orthorhombic La₂WO₆ (lanthanum tungsten oxide) (P2₁2₁2₁), Nb dopant on a W site, under the most favorable growth conditions for the defect by ML-r2SCAN with HSE06 band edges (remark: further charges may be stable) -> defect formation energy E^f for a mid-gap Fermi level 0.53 eV
Fe2SiNi3S6O2 (C2/m), Fe on Ni's site, in the growth that favours it most by ML-r2SCAN with HSE06 band edges (remark: further charges may be stable) -> defect formation energy E^f for a mid-gap Fermi level 0.42 eV